Estimated by a model fitted to DFT

[ML-HSE06] 4H-SiC (P63mc), nearest-neighbour configuration of substitutional Mg on the Si site and Fe at an interstitial site: charge-conserving binding energy for Mg_Si(0) + Fe_i(+2) → Mg_Si–Fe_i(+2) = 1.48 eV
[ML-estimated HSE06] α-Al2O3 (R-3c), C substituting for O next to a Sr atom occupying an Al site (remark: shallow levels aren't counted): transition level above valence band (+5/+3) = 1.87 eV